These notes report only estimates from a machine-learned model of what the named methods would give, not calculations or measurements. Some random noise has been added.

ML-estimated HSE06 hybrid DFT puts the E_bind (energy cost of separating the pair) for neutral pair from neutral constituents for Si_F-Znᵢ in cubic calcium fluoride at 2.3 eV.
According to ML-estimated HSE06 hybrid DFT, the binding energy (neutral pair from neutral constituents, isolated defects minus complex) for Bi_Zn-P_Zn in ZnGaInO₄ (P2/m, atomically ordered alloy) equals about 0.4 eV.
Question: For Sb on O's site next to interstitial Cu in ceria (CeO2) (Fm-3m), what is the association energy for neutral defects (positive = bound) in ML-estimated HSE06 hybrid DFT? Answer: 1.6 eV.
For the E$_{b}$ (energy released on pairing) for neutral defects of the Nb–Ge complex (Nb$_\text{i}$–Ge$_\text{Ca}$) in fluorite CaF$_{2}$, ML-estimated HSE06 hybrid DFT yields 2.08 eV.
For interstitial Co next to interstitial Pt in Cu2O (Pn-3m), the ML-estimated HSE06 hybrid DFT binding energy of the complex (neutral pair from neutral constituents, positive if bound) is 2.30 eV.
The entry for Ag at an interstitial site next to a Sb atom occupying a Cu lattice site in cuprite (red copper oxide) records the ML-estimated HSE06 hybrid DFT association energy (isolated defects minus complex) for neutral defects as 1.2 eV.
Within the ML-estimated HSE06 hybrid DFT approximation, the binding energy (positive if they attract) (between neutral defects) for a vacancy of Zn next to Pt on Zn's site in zinc-blende ZnS (F-43m) takes the value 3.0 eV.
